formula; symmetry; method; ΔEf [eV per atom]
Hg₃Bi₂Se₂Br₄Cl₄; Pc; ML-r2SCAN+rVV10; -0.78